Source of all values: a machine-learned model estimating the named method's output, not calculations or measurements. Some random noise has been added.

Question: For the Na_Ge substitutional defect paired with a single vanadium interstitial at nearest-neighbour distance in SiGe, what is the binding energy (cost of moving the two defects far apart, all species neutral) in estimated HSE06? Answer: 2.6 eV.
The value we adopt for the estimated HSE06 binding energy of the added interstitial of the defect in germanium made by adding interstitial Al to a monovacancy with two P substituted in its first shell (remark: all defects neutral) is about 5.5 eV.
Note that the estimated HSE06 pairing energy (isolated neutral defects minus neutral pair, positive if bound) for the Co-on-Ge substitution and Cd on the Ge sublattice side by side in SiGe is 0.59 eV.
Here the work of separation (relaxed, with the impurity staying on whichever surface gives the lower energy) for Sn(100) in contact with B-ended ZrB2(0001) (aluminium diboride structure) across an interface containing 2.7 atoms of Zr per square nanometre (remark: not checked against measurements) is given by estimated r2SCAN as 1.7 J/m2.
